CsLaMo2O8 (#164)
functional: ML-DFT (r2SCAN)
hole mass: 6 m_e

Mg3V5Mo2O13 (R-3m)
functional: ML-r2SCAN+U
shear modulus: 69 GPa

amorphous As11Ga8Ge11Se46Te24
functional: ML-hybrid DFT (HSE06)
remark: a learned potential made the glass
estimated gap without tail states: 1.8 eV

Sr4Ca13Al19P3 (#186)
functional: ML-DFT (r2SCAN)
plasma frequency: 1.5 eV